Estimated by a model fitted to DFT

Task: estimate the ML-predicted r2SCAN+rVV10 result for tungsten disilicide (110) with a TiIr3(100) overlayer.
Answer: ideal work of separation 5.5 J/m^2

Task: estimate the ML-predicted r2SCAN+rVV10 result for a CuZn(110) coating on lanthanum gallate (100) (remark: this method failed a lab check: a work of adhesion's change between two substrates).
Answer: ideal work of separation 1.1 J/m^2

Q: What does ML-predicted r2SCAN+rVV10 give for a lanthanum(111) coating on niobium nitride (001) (remark: this method has passed no lab check, and failed one on pairs that react)?
A: The ideal work of separation is 2.3 J/m^2.

Task: estimate the ML-predicted r2SCAN+rVV10 result for lithium(100) with a diniobium carbide (100) overlayer.
Answer: ideal work of separation 2.2 J/m^2

Task: estimate the ML-predicted r2SCAN+rVV10 result for rubidium hexachlorostannate (111) with a Ru7B3(0001) overlayer (remark: this method failed a lab check: work of separation).
Answer: ideal work of separation 1.3 J/m^2

Q: What does ML-predicted r2SCAN+rVV10 give for trigonal silica(10-10) with a Nb4AlC3(0001) overlayer (remark: this method failed a lab check: work of separation)?
A: The ideal work of separation is 3.2 J/m^2.

Task: estimate the ML-predicted r2SCAN+rVV10 result for P4/nmm PbClF(001) on Pa-3 PtP2(100).
Answer: ideal work of separation 0.7 J/m^2

Q: What does ML-predicted r2SCAN+rVV10 give for dicobalt silicide (001) with a chromium tetraboride (001) overlayer?
A: The ideal work of separation is 4 J/m^2.